Machine-learning estimates, not calculations

Tb2O2Te(102) (I4/mmm)/RbNdO2(10-14) (R-3m) junction by estimated r2SCAN+rVV10 -> ideal work of separation 0.9 J/m²
I4/mcm TiSb2(110) on P63/mmc Zn(0001) by estimated r2SCAN+rVV10 -> ideal work of separation 1.2 J/m²
CuCl(110) (F-43m)/V2MoO8(010) (Cmm2) junction by estimated r2SCAN+rVV10 -> ideal work of separation 0.8 J/m²
GaAs(110) (F-43m)/Tb2O2Te(103) (I4/mmm) junction by estimated r2SCAN+rVV10 -> ideal work of separation 0.6 J/m²
R-3m Ba3V2O8(0001) on R-3c Ga2O3(0001) by estimated r2SCAN+rVV10 -> ideal work of separation 1.4 J/m²
NbTe4(100) (P4/mcc)/Zn(0001) (P6_3/mmc) junction by estimated r2SCAN+rVV10 -> ideal work of separation 0.5 J/m²
Mo2B(101) (I4/mcm)/Mn2Au(110) (I4/mmm) junction by estimated r2SCAN+rVV10 -> ideal work of separation 3.5 J/m²
Mo2N(101) (I4_1/amd)/Nb3Pt(110) (Pm-3n) junction by estimated r2SCAN+rVV10 -> ideal work of separation 5.2 J/m²
C(111) (Fd-3m)/GeO2(101) (P4_2/mnm) junction by estimated r2SCAN+rVV10 -> ideal work of separation 5.3 J/m²
P63/mcm Zr5Ge3(10-10) on Pnnm CrB4(101) by estimated r2SCAN+rVV10 -> ideal work of separation 3.8 J/m²
Pm-3n Nb3Au(111) on Pm-3m FeRh(111) by estimated r2SCAN+rVV10 -> ideal work of separation 4.5 J/m²
Tl(0001) (P6_3/mmc)/Ti8C5(0001) (R-3m) junction by estimated r2SCAN+rVV10 -> ideal work of separation 2.4 J/m²
Ni2Si(100)/Ca(001) interface by estimated r2SCAN+rVV10 (remark: this method has passed no lab check, and failed one on pairs that react) -> ideal work of separation 2.5 J/m²
Ag2SO4(001) (Fddd)/BaCu2O2(100) (I4_1/amd) junction by estimated r2SCAN+rVV10 -> ideal work of separation 1 J/m²
PtGe(001) (Pnma)/Sr3V2O8(01-12) (R-3m) junction by estimated r2SCAN+rVV10 (remark: this method failed a lab check: work of separation) -> ideal work of separation 1 J/m²
Pm-3n V3Si(111) on P63/mmc InGaO3(0001) by estimated r2SCAN+rVV10 (remark: this method failed a lab check: work of separation) -> ideal work of separation 2.8 J/m²
W(111) (Im-3m)/FeRh(110) (Pm-3m) junction by estimated r2SCAN+rVV10 -> ideal work of separation 4.7 J/m²
P4/mmm NbRu(101) on P63/mmc Mg(10-10) by estimated r2SCAN+rVV10 -> ideal work of separation 2.7 J/m²
GaGeTe(0001) (R-3m)/MgO(100) (Fm-3m) junction by estimated r2SCAN+rVV10 -> ideal work of separation 0.3 J/m²
Ir(001) on MoN-ended MoN(11−20) (δ-MoN structure) by estimated r2SCAN+rVV10 (remark: this method has passed no lab check, and failed one on pairs that react) -> ideal work of separation 4.4 J/m²
R-3c LaAlO3(0001) on P-3m1 La2O2Se(0001) by estimated r2SCAN+rVV10 -> ideal work of separation 0.9 J/m²
BaS3(001) (P-42_1m)/CdO(100) (Fm-3m) junction by estimated r2SCAN+rVV10 -> ideal work of separation 0.3 J/m²
Ru(10-11) (P6_3/mmc)/NiS(11-20) (R3m) junction by estimated r2SCAN+rVV10 -> ideal work of separation 3.1 J/m²
Ti6Ge5(010) (Ibam)/TlBiS2(10-11) (R-3m) junction by estimated r2SCAN+rVV10 (remark: this method failed a lab check: work of separation) -> ideal work of separation 1.3 J/m²
ZrTe(10-11) (P-6m2)/NbAs(103) (I4_1md) junction by estimated r2SCAN+rVV10 -> ideal work of separation 2.2 J/m²
BiAlO3(11-20) (R3c)/CdSe(11-20) (P6_3mc) junction by estimated r2SCAN+rVV10 -> ideal work of separation 0.6 J/m²
SiSe2(110) (Ibam)/K3OI(100) (Pm-3m) junction by estimated r2SCAN+rVV10 -> ideal work of separation 0.4 J/m²
P-3m1 Ta2C(01-11) on Pnma TcP3(100) by estimated r2SCAN+rVV10 (remark: this method failed a lab check: work of separation) -> ideal work of separation 2.8 J/m²
SrHfO3(101) (Pnma)/AuBr(001) (P4_2/ncm) junction by estimated r2SCAN+rVV10 -> ideal work of separation 0.4 J/m²
HoTl(110) (Pm-3m)/CoAsS(010) (Pca2_1) junction by estimated r2SCAN+rVV10 (remark: this method failed a lab check: work of separation) -> ideal work of separation 2 J/m²
Nb(100) (Im-3m)/SrTiO3(110) (Pm-3m) junction by estimated r2SCAN+rVV10 (remark: this method failed a lab check: work of separation) -> ideal work of separation 2.4 J/m²
I4/mmm TiGa3(112) on P4/nmm PbBrF(001) by estimated r2SCAN+rVV10 (remark: this method failed a lab check: work of separation) -> ideal work of separation 0.3 J/m²